Estimates, from a fitted model

compound | ML-estimated CTE [10⁻⁶ K⁻¹]
Tb₂Tl₆Ge₂W₃O₁₉ = 12
FeMg₂Br₆ = 22
MnFe₀.₃₄Co₁.₆₆O₄ = 11
LaTe₂O₉ = 10
Ir₃Al₄Y₂ = 10
In₄SrSe₇ = 12
WO4 = 24
Tb₃SiC = 8
Mo₀.₈₁V₀.₁₉ = 6.1
TeC₂O₆ = 23
Ho3GeAs3S14 = 12
Be3Ga2Ge6O18 = 1.1
In0.93Sc0.07N = 4.7
CsH₇Mn₂S₆ = 20
DyCr6Si6 = 11
Pt₀.₁₅Ir₀.₈₅ = 6.7
InV₃ (Pm-3n) = 10
Bi₀.₂La₀.₈CO₃F = 15
V₄CoMgO₁₂ = 7.9
ErH₃ = 13
Mn2N0.95Bi0.05 = 18
Mo₂Bi₆O₁₅ = 10
Ag₄O = 18
Zr₀.₂TiPt₀.₈F₆.₅ = 22
Mg₂Y₃P₅O₁₉ = 6.6
Ce0.95Mn0.05B6 = 6.0
Ti0.6Zr0.4Fe2Al = 11
Ta₂Ba₅F₂O₉ = 12
Nb₂Mn₃O₈ = 8
IrTe₀.₅S₁.₅ = 7.7
PbI₄ (P2₁/c) = 35
SnMgCu₂Te₄ = 8